Output of a DFT surrogate for possibly hypothetical materials.

* TaN(11$\bar{2}$0) [P$\bar{6}$2m] on top of InOF(100): ML-r²SCAN+rVV10 with HSE06 band edges (remark: this method failed a lab check) φ$_{Bp}$ 3.22 eV
* Ir(110) on top of Mg$_{3}$P$_{2}$(110): ML-r²SCAN+rVV10 with HSE06 band edges (remark: this method failed a lab check) φ$_{Bp}$ 1.68 eV
* P63/mmc Lu(0001) on Pnma YFeO3(110): ML-r²SCAN+rVV10 with HSE06 band edges (remark: this method failed a lab check) φ$_{Bp}$ 2.76 eV
* CoPt(001) on top of RuIn$_{3}$(100): ML-r²SCAN+rVV10 with HSE06 band edges (remark: this method failed a lab check) φ$_{Bp}$ 0.28 eV